Surrogate-model predictions

We ran ML-predicted HSE06 on a nearest-neighbor pair of a Ni atom at an interstitial site and Cu replacing a Ga atom in α-GaN and found that its binding energy when E_F lies at the valence band's top is 1.18 eV.

When vacancy-assisted Zn on N sites (with V_N) in TaN (WC-type) is calculated with ML-estimated r2SCAN, the migration energy is 4.74 eV.

We ran surrogate HSE06 on substitutional bromine on the oxygen sublattice next to titanium at a hafnium site in hafnon, HfSiO4 (remark: shallow levels aren't counted) and found that its ε(0/-1) − E_V is 5.82 eV.

We ran ML-estimated HSE06 on a Ga atom occupying a Ce site next to Ta substituting for Ce in fluorite CeO2 and found that its association energy for Ga_Ce(-1) + Ta_Ce(+1) → Ga_Ce–Ta_Ce(0) is 0.53 eV.

We ran surrogate HSE06 on the Sr_Sn-Cu_i complex in rutile SnO2 (P42/mnm) (remark: shallow levels aren't counted) and found that its +1/0 level relative to the VBM is 1.05 eV.

When the 1NN complex of one O atom in place of a host Si atom with a single N interstitial in diamond cubic Si (Fd-3m) is calculated with estimated HSE06 (remark: shallow levels aren't counted), the ε(+1/0) above the valence band maximum is 0.67 eV.

When Re in interstitial configuration in charge state 0 in polar orthorhombic HfO2 is calculated with ML-HSE06, the kinetic barrier to long-range diffusion is 2.28 eV.

When a W_Hf substitution beside a Ca atom occupying a Zr site in Hf0.5Zr0.5O2 in hafnia's polar orthorhombic form, with Hf and Zr in alternate (001) planes is calculated with estimated HSE06, the binding energy for Ca_Zr(0) + W_Hf(+2) → Ca_Zr–W_Hf(+2) is 0.37 eV.

We ran ML-HSE06 on the La-on-In substitution paired with the Ca-on-Zn substitution at nearest-neighbour distance in crystalline InGaZnO4, with Ga and Zn ordered in rows (remark: shallow levels aren't counted) and found that its ε(+1/0) referenced to the valence band edge is 0.21 eV.

When Cd substituting for Si beside a Be_Si substitution in 4H-SiC is calculated with estimated HSE06, the stabilization energy of the pair in Be_Si(-1) + Cd_Si(-1) → Be_Si–Cd_Si(-2) is 0.19 eV.

When the first-neighbour pair formed by the Y-on-Al substitution and the Mn-on-Al substitution in wurtzite AlN is calculated with ML-predicted HSE06, the pair binding energy (Mn_Al(-1) + Y_Al(0) → Mn_Al–Y_Al(-1)) is 0.06 eV.

When the W_Y-C_i complex in bixbyite Y2O3 is calculated with surrogate HSE06, the complex binding energy for total charge +5 is -0.75 eV.

When a Se_O substitution beside cadmium in place of one aluminum atom in θ-Al2O3 is calculated with ML-predicted HSE06 (remark: shallow levels aren't counted), the transition level above valence band (+3/+2) is 0.82 eV.

When an interstitial Fe atom immediately neighbouring a single Mn interstitial in β-Ga2O3 is calculated with ML-predicted HSE06, the complex binding energy, Fe_i(+2) + Mn_i(+2) → Fe_i–Mn_i(+4) is -1.06 eV.

We ran surrogate HSE06 on a nearest-neighbor pair of an extra, interstitial Na atom and a C atom at an interstitial site in A-type La2O3 and found that its binding energy for C_i(-2) + Na_i(-1) → C_i–Na_i(-3) is 0.37 eV.

We ran ML-estimated r2SCAN on Sc_Si + V_Si complex in orthorhombic NiSi and found that its long-range migration barrier is 1.89 eV.

We ran ML-predicted HSE06 on a silicon atom occupying an oxygen site next to a missing indium atom in bixbyite In2O3 and found that its binding energy with pair and constituents neutral is 6.09 eV.

We ran ML-predicted r2SCAN on the Ta interstitial [0] in BeO (P63mc) (wurtzite) and found that its migration barrier is 1.75 eV.

When interstitial Ba atoms with charge +2 in YOF (R-3m) (rhombohedral) is calculated with surrogate r2SCAN, the hopping barrier for long-range diffusion is 2.09 eV.

When the -1 state of diffusing I interstitials in GaP (zinc-blende) is calculated with ML-r2SCAN, the kinetic barrier to long-range diffusion is 1.05 eV.

We ran estimated HSE06 on Se on the N sublattice as a nearest neighbour of the Nb-on-Si substitution in beta-Si3N4 (P63/m) (remark: shallow levels aren't counted) and found that its charge transition level (-1/-2) below the conduction band minimum is 0.91 eV.

When Cl on Se's site next to I on Se's site in zinc-blende ZnSe is calculated with ML-estimated HSE06, the neutral binding energy is -0.27 eV.

We ran ML-HSE06 on the Cr_i-H_i pair in zinc-blende GaAs (F-43m) (remark: shallow levels aren't counted) and found that its +1/0 level relative to the VBM is 0.68 eV.

When an Al_Si substitution next to Zn at a Si site in orthorhombic Si2N2O is calculated with ML-estimated HSE06, the binding energy (positive if they attract) (Al_Si(-1) + Zn_Si(0) → Al_Si–Zn_Si(-1)) is 0.44 eV.